At the ML-r2SCAN+rVV10 with HSE06 band edges level, Hf (0001) (P63/mmc)/LaNbO4 (110) (C2/c) (remark: this method failed a lab check) shows an Ec − EF at the interface of 0.82 eV.
At the ML-r2SCAN+rVV10 with HSE06 band edges level, Co2B (110) (I4/mcm)/SnO (001) (P4/nmm) (remark: this method failed a lab check) shows an Ec − EF at the interface of -0.07 eV.
At the ML-r2SCAN+rVV10 with HSE06 band edges level, Nb3Ge (110) (Pm-3n)/TiS3 (001) (P21/m) (remark: this method failed a lab check) shows an Ec − EF at the interface of 0.03 eV.
At the ML-r2SCAN+rVV10 with HSE06 band edges level, ZrPtGe (100) (Pnma)/Cu2CdSiTe4 (001) (I-42m) (remark: this method failed a lab check) shows an Ec − EF at the interface of 0.61 eV.
According to ML-r2SCAN+rVV10 with HSE06 band edges, BaNbO3 (110) (Pm-3m)/LaN (100) (Fm-3m) (remark: this method failed a lab check) has an Ec − EF at the interface of -0.49 eV.
At the ML-r2SCAN+rVV10 with HSE06 band edges level, Ni (100) (Fm-3m)/LiI (110) (Fm-3m) (remark: this method failed a lab check) shows an Ec − EF at the interface of 2.01 eV.
At the ML-r2SCAN+rVV10 with HSE06 band edges level, ThN (111) (Fm-3m)/MgO (100) (Fm-3m), fit 2 (remark: this method failed a lab check) shows an Ec − EF at the interface of 2.25 eV.
At the ML-r2SCAN+rVV10 with HSE06 band edges level, VH2 (111) (Fm-3m)/Bi4Ge3O12 (100) (I-43d) (remark: this method failed a lab check) shows an Ec − EF at the interface of 1.80 eV.
According to ML-r2SCAN+rVV10 with HSE06 band edges, PtCoO2 (0001) (R-3m)/Cr2O3 (01-12) (R-3c) (remark: this method failed a lab check) has an Ec − EF at the interface of 2.15 eV.
At the ML-r2SCAN+rVV10 with HSE06 band edges level, HoAs (100) (Fm-3m)/Fe2O3 (0001) (R-3c) (remark: this method failed a lab check; 4f levels left out) shows an Ec − EF at the interface of 1.00 eV.
According to ML-r2SCAN+rVV10 with HSE06 band edges, MoP (10-10) (P-6m2)/InN (0001)B (P63mc), fit 3 (remark: this method failed a lab check) has an Ec − EF at the interface of -0.84 eV.
According to ML-r2SCAN+rVV10 with HSE06 band edges, I4/mcm Hf2Ge(112) on Pna21 CdP2(100) (remark: this method failed a lab check) has an Ec − EF at the interface of 0.92 eV.
At the ML-r2SCAN+rVV10 with HSE06 band edges level, Fe (110) (Im-3m)/LaLuO3 (001) (Pnma) (remark: this method failed a lab check) shows an Ec − EF at the interface of 2.64 eV.
At the ML-r2SCAN+rVV10 with HSE06 band edges level, Pnma Co2Si(001) on P-4m2 Si3Ge(112) [diamond structure (110)], fit 3 (remark: this method failed a lab check) shows an Ec − EF at the interface of 0.42 eV.
According to ML-r2SCAN+rVV10 with HSE06 band edges, IrO2 (100) (P42/mnm)/Ca2SnO4 (010) (Pbam), fit 4 (remark: this method failed a lab check) has an Ec − EF at the interface of 1.76 eV.
At the ML-r2SCAN+rVV10 with HSE06 band edges level, MoO2 (010) (P21/c)/Rb2Te (110) (Fm-3m), fit 3 (remark: this method failed a lab check) shows an Ec − EF at the interface of 1.43 eV.